These notes report only estimates from a machine-learned model of what the named methods would give, not calculations or measurements. Some random noise has been added.

With the ML-predicted HSE06 hybrid DFT functional, the pairing energy (neutral defects, positive means attraction) for the tantalum-scandium pair (Ta_i–Sc_i) in monoclinic zirconia works out to -0.62 eV.
With ML-predicted HSE06 hybrid DFT, the pair binding energy for neutral pair from neutral constituents (isolated defects minus complex) for the nickel–vacancy complex (Ni_Ge–v_Ge) in α-quartz germanium(IV) oxide is about 2.4 eV.
If ML-predicted HSE06 hybrid DFT is used for In on Si's site next to Li on Si's site in diamond cubic Si (Fd-3m), the resulting E_bind (neutral pair from neutral constituents, isolated defects minus complex) is about 1.4 eV.
The table lists the ML-predicted r2SCAN meta-GGA segregation energy (best interface site versus semiconductor bulk, negative values favour pile-up) for one S atom in place of a host Ge atom at the boundary between Ge(111) and a film of Gd5Si3 (relaxed from COD 1533596) (remark: an idealized interface) as -5.45 eV.
ML-predicted r2SCAN+rVV10 interfacial work of separation (both surfaces relaxed, impurity retained by the one that binds it more strongly) for Ag(111) on TiN(110) with 11.2 atoms/nm² of Cl where the two meet (remark: this method has passed no lab check, and failed one on pairs that react): 1.6 J/m2.
Using ML-predicted HSE06 hybrid DFT, we find that the binding energy (neutral pair relative to its separate neutral parts, positive if bound) for an adsorbed vanadium atom paired with substitutional C on the Te site at nearest-neighbour distance in ML MoTe2 is about 0.15 eV.
Density functional theory with ML-predicted r2SCAN meta-GGA puts the segregation energy (energy change on moving the dopant from inside the semiconductor to its most stable interface site) for a single Se atom replacing Si in the interfacial region of Ru/Si(110) (remark: an idealized interface) at -1.7 eV.
Checked the ML-predicted HSE06 hybrid DFT neutral binding energy (referenced to the two isolated neutral defects, positive if pairing is favoured) for O occupying one Mo site directly beside an adsorbed Ti atom in ML MoTe2 and got 3.6 eV.
Density functional theory with ML-predicted HSE06 hybrid DFT puts the binding energy Eb (neutral pair from neutral constituents, energy released on pairing) for F on C's site next to interstitial vanadium in C (Fd-3m) at 8.0 eV.
